{"formula": "non-crystalline P20Mg12Te40Se28", "xc": "ML-r2SCAN+rVV10", "remark": "a learned potential made the glass", "density [g/cm³]": 4.6}
{"formula": "rhombohedral Ta2Co4Mo", "sg": "R-3m, no. 166", "xc": "ML-r²SCAN", "shear modulus [GPa]": 92}
{"formula": "NaNbO3–PbZrxHf1−xO3 (x = 0.5) heterointerface, strained to LaGa0.5Sc0.5O3 (001)", "xc": "an ML model of a dielectric-dependent hybrid + SOC", "remark": "this method failed a lab check", "electron barrier from the first layer into the second [eV]": 0.7}
{"formula": "cubic VMnRhAl", "sg": "F-43m, no. 216", "xc": "ML-r²SCAN", "predicted band gap [eV]": 0.0}